## Rb2P2S6 [Immm], (110) surface
ML-r2SCAN results
ionization energy: 5.39 eV

## LiLa4Mn3O12 [P3m1]
ML-r²SCAN+U results
formation enthalpy: -2.99 eV per atom

## Tl2PdBr4 [P4/mmm]
ML-r²SCAN+rVV10 results
m_e*: 0.69 m0

## Cu2La2In [R-3m], (0001) surface
ML-r2SCAN results
r2SCAN-calculated hydrogen adsorption energy ΔE_H: -0.73 eV

## Na4Nb3VN8(0 1 1) slab [Pnma]
ML-r2SCAN results
surface energy: 1.08 J m⁻²

## PbTiO3/KTa0.75Nb0.25O3 on NaNbO3(001)
an ML model of a dielectric-dependent hybrid with spin–orbit coupling results
remark: this method failed a lab check
conduction band offset E_c(KTa0.75Nb0.25O3) − E_c(PbTiO3): -0.16 eV

## Rh3IrCu [P-1], copper vacancy (V_Cu) diffusion, path: the easiest
ML-r²SCAN on a learned potential's paths results
diffusion barrier: 1.35 eV

## C8H18O4S4 [P2_1/c]
ML-r²SCAN, quasi-harmonic to first order results
average linear CTE at room temperature (r2SCAN): 26.1 ×10⁻⁶ K⁻¹

## AgTa2S4 [P-42m]
ML-r2SCAN results
remark: without LO-TO splitting
highest phonon wavenumber at q = 0 (without LO–TO splitting): 395 cm-1

## La2In5Ga(1 1 1) slab [P-4m2]
ML-r2SCAN results
surface energy: 0.75 J m⁻²

## K2NaRhH6 [P-3m1], at 300 K
ML-r2SCAN results
isotopically pure lattice thermal conductivity: 3.7 W/m·K

## Ba3BiRhO6 [R-3c]
ML-r2SCAN results
effective mass (holes): 3.07 m0

## rock-salt KH(1 1 0) slab
ML-r²SCAN+rVV10 results
ionization energy: 4.01 eV

## columbite-type ZnV2O6, neutral v_O center, O-rich
ML-r2SCAN results
E_form: 3.11 eV

## Cu2HgSiTe4 (110)/ZnGa2Se4 (001) heterojunction
ML-r²SCAN+rVV10 with HSE06 band edges results
valence band offset E_v(Cu2HgSiTe4) − E_v(ZnGa2Se4): 0.75 eV

## ZnSe (110)/KBr (110) heterojunction
ML-r²SCAN+rVV10 with HSE06 band edges results
valence band offset E_v(ZnSe) − E_v(KBr): 1.81 eV

## monolayer PdS2 on IrTe2
ML-r²SCAN+rVV10 with HSE06 band edges results
remark: this method failed a lab check
Schottky barrier Φ_n: 0.95 eV

## BiNb4Pd8(10-10) slab [P6_3/mmc]
ML-r2SCAN results
ΔE_H2O* (r2SCAN): -0.87 eV

## Sm4Fe3S8Cl23 [Cm]
ML-r2SCAN results
B_0: 10.9 GPa

## Pb2SbF7 [Fmm2]
ML-r2SCAN results
estimated band gap E_g: 4.81 eV

## Cs2BiSe(11-20) slab [P-3m1]
ML-r²SCAN+rVV10 results
ionization energy: 2.56 eV

## Pb3GeO5 [P2_1]
ML-r2SCAN results
effective mass (holes): 1.96 m0

## ScRh3/InGaP2 (110) metal-semiconductor junction
ML-r2SCAN results
interface energy E_int: -0.65 J m⁻²

## Ti3NbMo4 [Cmmm], neutral Ti vacancy, Ti-rich
ML-r2SCAN results
E_form: 3.17 eV